Within ML-r²SCAN+rVV10, rhombohedral ScAlCO(011̄2) with a trigonal NiTe₂(0001) overlayer (remark: this method failed a lab check) is found to have a work of separation of 0.73 J/m².
Within ML-r²SCAN+rVV10, tetragonal Nb₃Si(100) with a TiO₂(112) [I4₁/amd] overlayer (remark: this method failed a lab check) is found to have a work of separation of 2.30 J/m².
I4/mmm In(001) on Pnnm PtGe2(101) was studied in ML-r²SCAN+rVV10 (remark: this method failed a lab check), where its work of separation equals 1.58 J/m².
monoclinic V₂Se₉(110) with a face-centered cubic Rh(100) overlayer was studied in ML-r²SCAN+rVV10 (remark: this method failed a lab check), where its work of separation equals 2.79 J/m².
tetragonal LaCuOS(001) with a hexagonal Zr₃Al₃C₅(0001) overlayer was studied in ML-r²SCAN+rVV10 (remark: this method failed a lab check), where its work of separation equals 2.15 J/m².
cubic BAs(110) with a cubic HfO₂(110) overlayer was studied in ML-r²SCAN+rVV10 (remark: this method failed a lab check), where its work of separation equals 1.31 J/m².
cubic Ti(111) with a scheelite-type SrZnF₄(101) overlayer, lattice match 3 was studied in ML-r²SCAN+rVV10 (remark: this method failed a lab check), where its work of separation equals 2.89 J/m².
anti-K2NiF4-type Ca₄Bi₂O(001) with a cubic BaO(100) overlayer was studied in ML-r²SCAN+rVV10 (remark: this method failed a lab check), where its work of separation equals 0.77 J/m².
Within ML-r²SCAN+rVV10, Cmcm ZrSi(010) on P21/c Sr2B2O5(001) (remark: this method failed a lab check) is found to have a work of separation of 0.91 J/m².
Fm-3m AgBr(100) on R-3m SmSI(0001) was studied in ML-r²SCAN+rVV10 (remark: this method failed a lab check), where its work of separation equals 0.28 J/m².
Within ML-r²SCAN+rVV10, trigonal Ni₂In₃(011̄1) with an orthorhombic V₃B₄(001) overlayer (remark: this method failed a lab check) is found to have a work of separation of 3.18 J/m².
orthorhombic YSi(111) with a cubic GeTe(100) overlayer was studied in ML-r²SCAN+rVV10 (remark: this method failed a lab check), where its work of separation equals 1.29 J/m².
Within ML-r²SCAN+rVV10, cuprite Cu₂O(110) with an orthorhombic SrCaGe(100) overlayer (remark: this method failed a lab check) is found to have a work of separation of 2.55 J/m².
Within ML-r²SCAN+rVV10, hexagonal ZnS(0001)A with a delafossite PtCoO₂(011̄2) overlayer (remark: this method failed a lab check) is found to have a work of separation of 1.00 J/m².
Fm-3m Au(110) on Fddd BaAu2P4(001) was studied in ML-r²SCAN+rVV10 (remark: this method failed a lab check), where its work of separation equals 1.82 J/m².
Within ML-r²SCAN+rVV10, trigonal SrMg₂Sb₂(0001) with a cubic RbF(100) overlayer, lattice match 2 (remark: this method failed a lab check) is found to have a work of separation of 0.62 J/m².